crystal, symmetry, theory, largest spin magnetic moment in an atom-centered sphere [Bohr magnetons]
Ca2NiN2, C2/m, ML-DFT (r2SCAN), 0.9